Estimates for ideal, clean interfaces

We ran ML-predicted r2SCAN+rVV10 on a ZnAl2O4(100)/BaZrN2(001) stack and found that its work of interfacial separation is 2 J/m2.